compound; space group; method; me* [m_0]
H2O13Zr6; P2_1/c, #14; ML-r²SCAN; 4.1
Br18Cu2Ni4Pd3Rb6; C2/m, #12; ML-HSE06 with spin-orbit coupling where it matters, over all directions; 1.68
Ce2N5PSr; I4/mcm, #140; ML-r²SCAN; 12.4
O4S3Sm3Ta; Pna2_1, #33; ML-r²SCAN; 3.4